Approximate values from a learned model:

Task: estimate the ML-r2SCAN+rVV10 result for SiAs2Se7 [P2/c].
Answer: enthalpy of formation -0.2 eV per atom

Q: What does ML-DFT (r2SCAN) give for trigonal BaAl2GaSi2Ge [P-3m1]?
A: The enthalpy of formation is -0.3 eV per atom.